Estimated by a model fitted to DFT

Formula  Symmetry  Case  Method  Migration barrier [eV]
Ga2O3  C2/m  Ar migration by the interstitial mechanism, β-phase, charge +2  ML-DFT (r2SCAN)  0.86
rhombohedral yttrium oxide fluoride  -  platinum diffusing interstitially, neutral charge state  estimated DFT (r2SCAN)  1.43
zinc-blende aluminium arsenide  -  helium diffusing interstitially, neutral charge state  ML-estimated DFT (r2SCAN)  0.86
diamond-cubic elemental silicon  -  vacancy-assisted diffusion of substitutional iodine on silicon sites, 1+ charge state  ML-predicted DFT (r2SCAN)  2.1
tetragonal zirconium(IV) oxide  -  sulfur diffusing interstitially, 2- charge state  surrogate hybrid DFT (HSE06)  1.16
fluorite-type calcium difluoride  -  vacancy-assisted diffusion of substitutional antimony on calcium sites, 1+ charge state  estimated DFT (r2SCAN)  2.64
hcp cobalt metal  -  vacancy-assisted diffusion of substitutional arsenic on cobalt sites  ML-DFT (r2SCAN)  0.79
ZnO  P63mc  Y migration by the interstitial mechanism, wurtzite, charge +3  ML-estimated hybrid DFT (HSE06)  1.1
zinc-blende gallium monoarsenide  -  lutetium diffusing interstitially, 3+ charge state  surrogate DFT (r2SCAN)  1.61
In2O3  Ia-3  P migration by the interstitial mechanism, bixbyite, charge +1  ML-DFT (r2SCAN)  1.59
4H-carborundum  -  manganese diffusing interstitially, 1+ charge state  estimated DFT (r2SCAN)  3.25
zinc-blende ZnS  -  vacancy-assisted diffusion of substitutional fluorine on sulfur sites, 3+ charge state  estimated hybrid DFT (HSE06)  1.59
zinc-blende cadmium(II) telluride  -  palladium diffusing interstitially, neutral charge state  ML-predicted hybrid DFT (HSE06)  0.41
fcc elemental rhodium  -  vacancy-assisted diffusion of substitutional potassium on rhodium sites  ML-estimated DFT (r2SCAN)  2.13
SiO2  P3221  H migration by the interstitial mechanism, α-quartz, charge -1  ML-hybrid DFT (HSE06)  0.72
TiO2  I41/amd  As migration by the interstitial mechanism, anatase, charge +1  estimated hybrid DFT (HSE06)  1.11
zinc-blende indium monophosphide  -  germanium diffusing interstitially, 4+ charge state  surrogate DFT (r2SCAN)  1.92
SiGe  F-43m  Ni migration by the interstitial mechanism, ordered zinc-blende, charge +1  ML-predicted DFT (r2SCAN)  0.27
ZrN  Fm-3m  Ru migration by the vacancy mechanism, rock-salt, on Zr's site, paired with a vacancy of Zr  ML-estimated DFT (r2SCAN)  3.74
zinc-blende ZnTe  -  titanium diffusing interstitially, 4+ charge state  ML-DFT (r2SCAN)  1.53
LaAlO3  R-3c  In migration by the interstitial mechanism, rhombohedral, charge +1  estimated DFT (r2SCAN)  1.09
C54 titanium disilicide  -  vacancy-assisted diffusion of substitutional barium on titanium sites  ML-DFT (r2SCAN)  3.93
Al2O3  C2/m  P migration by the vacancy mechanism, θ-phase, on O's site, paired with a vacancy of O, charge +3  estimated hybrid DFT (HSE06)  2.46
BN  F-43m  Pt migration by the interstitial mechanism, zinc-blende, charge 0  surrogate DFT (r2SCAN)  1.68
bixbyite yttrium sesquioxide  -  hafnium diffusing interstitially, 2+ charge state  surrogate DFT (r2SCAN)  2.01
cuprite red copper oxide  -  cobalt diffusing interstitially, 1+ charge state  surrogate DFT (r2SCAN)  0.62
diamond-cubic germanium  -  vacancy-assisted diffusion of substitutional phosphorus on germanium sites, 2- charge state  ML-estimated hybrid DFT (HSE06)  1.22
tetragonal tin(II) oxide  -  hafnium diffusing interstitially, neutral charge state  ML-estimated hybrid DFT (HSE06)  1.44
Si2N2O  Cmc21  Fe migration by the interstitial mechanism, orthorhombic, charge +1  surrogate DFT (r2SCAN)  0.47
Sc2O3  Ia-3  Pt migration by the interstitial mechanism, bixbyite, charge +2  ML-estimated DFT (r2SCAN)  1.88
BAs  F-43m  Ti migration by the interstitial mechanism, zinc-blende, charge +2  ML-predicted DFT (r2SCAN)  2.55
GaN  P63mc  Ni migration by the vacancy mechanism, wurtzite, on Ga's site, paired with a vacancy of Ga, charge -3  ML-estimated DFT (r2SCAN)  2.08